Surrogate-model predictions

We ran estimated hybrid DFT (HSE06) on Kᵢ–As_{O} in monoclinic HfO₂ (P2₁/c, no. 14) and found that its binding energy of the complex (As_{O}⁺⁷ + Kᵢ⁺¹ ⇌ (As_{O}–Kᵢ)⁺⁸, energy cost of separating the pair) is -1.04 eV. We ran ML-estimated hybrid DFT (HSE06) on Nᵢ–Zn_{C} in 4H-SiC (P6₃mc, no. 186) and found that its binding energy of the complex (Zn_{C}⁻² + Nᵢ⁰ ⇌ (Zn_{C}–Nᵢ)⁻², energy cost of separating the pair) is 0.3 eV. We ran ML-DFT (r2SCAN) on interstitial As (Asᵢ) diffusion in ZrO₂ (P2₁/c, no. 14) (monoclinic, +1 charge state) and found that its migration barrier is 2.55 eV.